According to ML-r²SCAN, W5Si3/GaN(0001) has an interface energy of 1.95 J/m2.
According to an ML model of a learned potential, amorphous Si–Al–O (22.4 at.% Si, 13.1 at.% Al and 64.5 at.% O) has a mass density ρm of 2.36 g/cm^3.
At the ML-r²SCAN level, Y4N2Te3 (#58) shows a r2SCAN-calculated ε_inf of 7.70.
According to ML-r²SCAN, a (112)-oriented Ba3Si4 surface (#63) has a surface energy γ of 0.54 J/m2.
At the ML-r²SCAN level, the (10-10) surface of NaU2Hf4P7 (P-6m2) shows a workfunction of 3.94 eV.
According to ML-r²SCAN, the (100) surface of Ca3Mg12Cu14Tc3 (I-43m) has a surface energy γ of 1.13 J/m2.
According to ML-r2SCAN+rVV10, amorphous In–Zn–Ge–O (29.9 at.% In, 7.8 at.% Zn, 3.3 at.% Ge and 59.1 at.% O) (remark: a learned potential made the glass) has a material density of 6.53 g/cm^3.
At the ML-r2SCAN+rVV10 level, V2Al2MnSr2O12 (#114) shows a bulk modulus of 104 GPa.
According to ML-HSE, an I-for-Se substitution (I(Se)) in RuPSe (#14) (remark: further charges may be stable) has an E(+1/0) - E_VBM of 0.49 eV.
According to ML-r2SCAN+rVV10 with HSE06 band edges, NiAl(110)/Y2SiO5(−111) (X2 oxyorthosilicate type) has an electron Schottky barrier of 2.72 eV.
At the ML-r²SCAN level, a (110)-oriented Hg27CS26 surface (#216) shows a surface energy γ of 0.22 J/m2.
According to ML-r2SCAN+rVV10, ZrO2(001) [P42/nmc] deposited on Mg2Si(111) [Fm-3m] (remark: this method failed a lab check) has a work of separation per unit area of 0.82 J/m2.
At the ML-r²SCAN level, Ga5MnY3Ge2S9 (#15) (temperature: 300 K) shows an isotopically pure lattice thermal conductivity of 1.78 W/m-K.
According to ML-r²SCAN, MgPd/α-Ga2O3(0001) has an interface energy of -1.06 J/m2.
At the ML-r²SCAN level, MgWO3 (P2/m) shows a predicted energy band gap of 0.33 eV.
At the ML-r2SCAN+rVV10 level, BiAg3Se4 (#14) shows a predicted energy band gap of 0.00 eV.
At the ML-r2SCAN with hybrid band edges level, an a-Dy0.8Sr0.2O1.4 gate dielectric on GaN (remark: a learned potential made the glass; this method failed a lab check; 4f levels left out) shows a CBO (Dy0.8Sr0.2O1.4 minus GaN) of 1.36 eV.
At the ML-r2SCAN+rVV10 level, C6H5ClN2O2 (#2) shows an electron effective mass of 5.9 m₀.
According to ML-r2SCAN+rVV10, Ti2GaN(0001) [P63/mmc] deposited on Ba3MgNb2O9(01-11) [P-3m1] (remark: this method failed a lab check) has a work of separation per unit area of 2.63 J/m2.
According to ML-r2SCAN+U+rVV10, a (10-10)-oriented Mn4Sb2O9 surface (#158) has a surface energy γ of 1.29 J/m2.
According to ML-r²SCAN, a (110)-oriented GaBiO3 surface (#99) (from the bulk band edges) has an ionization energy of 6.27 eV.
According to ML-DFT-LDA, the (11-1) surface of Cs2BaSiO4 (C2/m) has an ionization energy of 3.32 eV.
At the ML-r2SCAN+rVV10 level, amorphous Hf–Sr–O (24.5 at.% Hf, 13.2 at.% Sr and 62.3 at.% O) (remark: a learned potential made the glass) shows a ΔEf of -3.61 eV/atom.
According to ML-r²SCAN, amorphous CoSiP (atomic ratio Co:Si:P = 63:32:5) (remark: a learned potential made the glass; the modulus is about 15% above a fully relaxed glass's) has a Young's modulus of 190 GPa.
According to ML-r²SCAN, ZrSi/Ga2AsP(001) has an interface energy of 0.53 J/m2.
At the ML-r²SCAN level, MoLiSbO6 (#33) (remark: without LO-TO splitting) shows a highest Γ-point phonon frequency of 923 cm-1.
At the ML-r²SCAN level, amorphous AlSeS (atomic ratio Al:Se:S = 36:28:36) (remark: a learned potential made the glass) shows a low-frequency dielectric constant of 8.7.
According to ML-HSE06 + SOC, the In0.0625Ga0.9375As0.625P0.375–In0.3125Al0.6875As0.3125P0.6875 heterointerface, strained to GaP (110) (remark: this method failed a lab check) has a band offset CBM(In0.3125Al0.6875As0.3125P0.6875) − CBM(In0.0625Ga0.9375As0.625P0.375) of -0.43 eV.
At the ML-r2SCAN+rVV10 level, a (0001)-oriented ScPd2 surface (#164) shows a workfunction of 4.35 eV.
At the ML-r²SCAN level, Cu8Sn (I4/mmm) shows an electron-phonon resistivity at 300 K of 4.8 μΩ·cm.
At the ML-r2SCAN+rVV10 with HSE06 band edges level, TiN(001)/YF3(111) (β-YF3 type) shows an electron Schottky barrier of 2.74 eV.
At the ML-r2SCAN with HSE06 band edges level, a Mg-for-Cu substitution (Mg(Cu)) in HgCu2SiTe2S2 (#5) (remark: further charges may be stable) shows an E(+1/0) - E_VBM of 1.04 eV.